Estimates, from a fitted model

# ML-estimated band gap [eV]; ML-estimated melting point [kelvin]; ML-estimated linear thermal expansion coefficient [10⁻⁶/K]
Ba₃SbAs, 0.90 1521 15.5
LiRu0.04Os0.96F6, 2.31 673 24.5
SnBa₃As₂Se₈ [Pnma], 1.20 1072 16.8
Sn₄ScBaN₇, 2.06 1823 7.5
MnBO₂, 3.74 1656 8.7
Ba₃La₂B₃.₉Sc₀.₁O₁₂, 5.79 1717 11.8
ScCuP₂Se₆, 1.52 1060 12.8
La₁.₉₂S₃Y₀.₀₈, 2.66 1993 13.1